Na(110) on rutile-structured SiO2(100) by ML-r2SCAN+rVV10 with HSE06 band edges => electron barrier 1.19 eV
In(101) on CeO2(111) (fluorite structure) by ML-r2SCAN+rVV10 with HSE06 band edges => electron barrier 0.80 eV
CuZn(110) on anatase-structured TiO2(001) by ML-r2SCAN+rVV10 with HSE06 band edges => electron barrier 0.16 eV
Cr(110) on KCl(110) by ML-r2SCAN+rVV10 with HSE06 band edges => electron barrier 1.65 eV